ML-r2SCAN with HSE06's shift predicts that non-crystalline Hf0.7Al0.2Si0.1O0.454N0.964 (remark: a learned potential made the glass; this method failed a lab check) has an estimated optical band gap Eg from the Tauc plot of 3.25 eV. ML-r2SCAN with HSE06's shift gives non-crystalline 27.4Nb2O5-42SiO2-30.6ZnO (mol%) (remark: a learned potential made the glass; this method failed a lab check) an estimated optical band gap Eg from the Tauc plot of 4.48 eV. ML-r2SCAN with HSE06's shift gives amorphous Hf76Lu24 oxynitride with 70% N (remark: a learned potential made the glass; this method failed a lab check) an estimated optical band gap Eg from the Tauc plot of 2.93 eV. ML-r2SCAN with HSE06's shift gives non-crystalline Zr0.42Hf0.37Al0.21O1.676N0.146 (remark: a learned potential made the glass; this method failed a lab check) an estimated optical band gap Eg from the Tauc plot of 4.34 eV. ML-r2SCAN with HSE06's shift predicts that non-crystalline 35.1Lu2O3-44.6MgO-20.3SnO2 (mol%) (remark: a learned potential made the glass; this method failed a lab check) has an estimated optical band gap Eg from the Tauc plot of 4.10 eV. ML-r2SCAN with HSE06's shift gives non-crystalline 60La2O3-27.2ZrO2-12.8SiO2 (mol%) (remark: a learned potential made the glass; this method failed a lab check) an estimated optical band gap Eg from the Tauc plot of 5.16 eV. ML-r2SCAN with HSE06's shift predicts that non-crystalline Si0.51Hf0.42Al0.07O0.902N0.709 (remark: a learned potential made the glass; this method failed a lab check) has an estimated optical band gap Eg from the Tauc plot of 4.05 eV. ML-r2SCAN with HSE06's shift gives non-crystalline 60.9B2O3-20.9La2O3-18.2MgO (mol%) (remark: a learned potential made the glass; this method failed a lab check) an estimated optical band gap Eg from the Tauc plot of 6.65 eV. ML-r2SCAN with HSE06's shift gives amorphous Al54Hf24Ti22 oxide (remark: a learned potential made the glass; this method failed a lab check) an estimated optical band gap Eg from the Tauc plot of 4.36 eV. ML-r2SCAN with HSE06's shift gives amorphous Ge15Ga31Te35S19 (remark: a learned potential made the glass; this method failed a lab check) an estimated optical band gap Eg from the Tauc plot of 1.01 eV. ML-r2SCAN with HSE06's shift gives non-crystalline Si0.98Ba0.02O1.011N0.646 (remark: a learned potential made the glass; this method failed a lab check) an estimated optical band gap Eg from the Tauc plot of 5.26 eV. ML-r2SCAN with HSE06's shift predicts that non-crystalline Ge38Te36Se26 (remark: a learned potential made the glass; this method failed a lab check) has an estimated optical band gap Eg from the Tauc plot of 0.68 eV.